# Surrogate-model predictions (not calculations)

Crystal; Method; Remark; ΔVth [V]
(Nb,Ti)Ox-inserted amorphous SiO2/HfO2 (inserted cations: 75% Nb, 25% Ti); ML-r²SCAN; "a learned potential made the glass; this method failed a lab check; the HfO2 is largely crystalline"; -0.199
(Y,Ti)Ox-inserted amorphous SiO2/HfO2 (inserted cations: 75% Y, 25% Ti); ML-r²SCAN; "a learned potential made the glass; this method failed a lab check; the HfO2 is largely crystalline"; -0.276
(Nd,Cs)Ox-inserted amorphous SiO2/HfO2 (inserted cations: 75% Nd, 25% Cs); ML-r²SCAN; "a learned potential made the glass; this method failed a lab check; the HfO2 is largely crystalline"; -0.897
amorphous SiO2/HfO2 with an oxide layer of 75% Th and 25% Zr; ML-r²SCAN; "a learned potential made the glass; this method failed a lab check; the HfO2 is largely crystalline"; -0.334
(V,Pr)Ox-inserted amorphous SiO2/HfO2 (inserted cations: 75% V, 25% Pr); ML-r²SCAN; "a learned potential made the glass; this method failed a lab check; the HfO2 is largely crystalline"; -0.302
amorphous SiO2/HfO2 with an oxide layer of 75% Sc and 25% Zr; ML-r²SCAN; "a learned potential made the glass; this method failed a lab check; the HfO2 is largely crystalline"; -0.099
amorphous SiO2/HfO2 with an oxide layer of 50% Sr and 50% Lu, at 10.9×10¹⁴ cations/cm²; ML-r²SCAN; "a learned potential made the glass; this method failed a lab check; the HfO2 is largely crystalline"; -0.745
(Eu,Ho)Ox-inserted amorphous SiO2/HfO2 (inserted cations: 50% Eu, 50% Ho); ML-r²SCAN; "a learned potential made the glass; this method failed a lab check; the HfO2 is largely crystalline"; -0.395
(Ti,Ag)Ox-inserted amorphous SiO2/HfO2 (inserted cations: 75% Ti, 25% Ag); ML-r²SCAN; "a learned potential made the glass; this method failed a lab check; the HfO2 is largely crystalline"; -0.377
(Bi,Sm)Ox-inserted amorphous SiO2/HfO2 (inserted cations: 50% Bi, 50% Sm); ML-r²SCAN; "a learned potential made the glass; this method failed a lab check; the HfO2 is largely crystalline"; -0.634
(Lu,Mg)Ox-inserted amorphous SiO2/HfO2 (inserted cations: 75% Lu, 25% Mg); ML-r²SCAN; "a learned potential made the glass; this method failed a lab check; the HfO2 is largely crystalline"; -0.264